Values estimated by a neural network for real and hypothetical materials:

a stack with a mixed oxide of tellurium (75%) and polonium (25%) between amorphous SiO2 and amorphous HfO2 was studied in ML-r2SCAN (remark: a learned potential made the glass; this method failed a lab check; the HfO2 is largely crystalline), where its threshold-voltage change (ΔVTH) equals -0.955 V.
Within ML-r²SCAN+rVV10 with HSE06 band edges, an In(001) contact to ZrS2 monolayer (remark: this method failed a lab check) is found to have an Ec − EF at the interface of 0.31 eV.